A fitted model's guesses (not first-principles results):

Er(OH)2Cl (Pnma) was studied in ML-r2SCAN meta-GGA, where its total intensity of the IR-active modes equals 2925 km/mol. Bi13H12TeB3O3 (Cc, monoclinic) was studied in ML-r²SCAN+rVV10, where its energy separation between the two lowest conduction bands equals 0.15 eV. SnAg8Al4PrRa3 (I4/mmm, tetragonal) was studied in ML-r2SCAN meta-GGA, where its D(E_F) equals 0.499 per eV per atom. Ag2Hg2SiS5 (Pmc21) was studied in ML-r²SCAN and r²SCAN+rVV10, where its refractive index (RI) equals 2.70.